{"compound": "Rb3BiC2(1 1 1)", "space_group": "Pmmn", "method": "ML-DFT (r2SCAN)", "ionization potential [eV]": 2.2}
{"compound": "CuAs", "space_group": "P-6m2", "system": "paired As-on-Cu and Cu-on-As antisites, charge: 0", "method": "ML-DFT (r2SCAN)", "energy to exchange two nearby atoms [eV]": 1.7}